Surrogate-model predictions for real and hypothetical materials.

[ML-r2SCAN+U and HSE06] B₃(P₂O₇)₂ (space group P1̄, no. 2): ε∞ = 2.43
[ML-r2SCAN+rVV10 with HSE06 band edges] Ba3B3As5 (space group R-3c), As vacancy (remark: further charges may be stable): (+/0) charge transition level above the VBM = 1.35 eV
[ML-r2SCAN meta-GGA] SnTaO3F (space group Pna21), (100) surface: ionization potential = 6.30 eV
[ML-r2SCAN meta-GGA] La₂V₃Ge₄ (space group P2₁/c, no. 14): plasma energy = 1.34 eV
[ML-r2SCAN with HSE06 band edges] PtSn₂ on an AlN(0001) substrate (remark: this method failed a lab check): electron injection barrier = 2.57 eV
[ML-r2SCAN meta-GGA] Mg₂Co₃C (space group R3̄m, no. 166): plasma energy = 2.63 eV
[ML-HSE06 hybrid DFT] Cs₃VSe₄ (space group Pnma, no. 62), Cl incorporated on the Se sublattice (remark: further charges may be stable): (+/0) charge transition level above the VBM = 1.00 eV
[an ML model of the study of a defect (r2SCAN+rVV10, against HSE06's band edges, with one trapped carrier's self-interaction removed)] RbYSe₂ (space group R3̄m, no. 166), F incorporated on the Se sublattice (remark: further charges may be stable): defect formation energy E_f (EF at midgap, most favorable chemical potentials) = 0.02 eV
[ML-r2SCAN meta-GGA] ThAlGe (space group Cmcm, no. 63): estimated band gap = 0.00 eV
[ML-r2SCAN+U+rVV10] Ni₂O(PO₄) (space group Pnma, no. 62): bulk modulus B0 = 134 GPa
[ML-HSE06 on a learned potential's paths] Rb₂Bi₂(SO₃)₃F₂ (space group Cm, no. 8), Fᵢ diffusion, ion charge: -1, path: the easiest: activation energy for migration = 0.26 eV
[ML-HSE06 hybrid DFT] Ti₄Sn₃Cu (space group Im3̄m, no. 229): estimated band gap = 0.00 eV
[ML-r2SCAN+D3] Ge–As–Se glass (22 at.% Ge, 11 at.% As and 67 at.% Se) (remark: a learned potential made the glass): energy of formation (E_form) = -0.12 eV per atom
[ML-r2SCAN+rVV10] CsRb₂LaBr₆ (space group R3, no. 146): effective mass of holes = 16.1 mₑ
[ML-HSE06+D3] LuCuMg₂O₄F₂ (space group R3m, no. 160): estimated band gap = 2.08 eV
[ML-r2SCAN meta-GGA] RaCe₂NiN₄ (space group Cmcm, no. 63): CBM effective mass = 9.0 mₑ